Learned estimates of DFT results (not first-principles results)

LaMg$_{2}$PN$_{4}$ [I-42m] / ML-r²SCAN / largest longitudinal g: 33 mV m/N
KCaCrCl6 [P-31c] / ML-r2SCAN+U+rVV10 and HSE06 / strongest infrared line's intensity: 568 km/mol
La$_{2}$Co$_{3}$NiAs$_{4}$ [P-4m2] / ML-r²SCAN / mean sound speed: 3.29 km/s
CaYRh$_{4}$Sn$_{4}$ [P4/mmm] / ML-r²SCAN / least unscreened plasma energy over polarisations: 3.27 eV
trigonal Cs₃KZn₂H₈ [No. 164] / ML-HSE / estimated band gap with spin-orbit coupling: 4.83 eV
Fm-3m CoSi$_{2}$(111)/Pmc2$_{1}$ AlGaN$_{2}$(100) [wurtzite (11-20)], coincidence cell 2 / ML-r2SCAN+rVV10 / shortest distance across: 1.80 Å
RbTaP2S7 [C2], at 300 K / ML-r2SCAN+rVV10 / four phonon percent of heat carrying phonons scattering: 23.2
CuHgCd2S4 [I-42m], at 300 K / ML-r2SCAN+rVV10 / tunnelling percent of conductivity: 4.6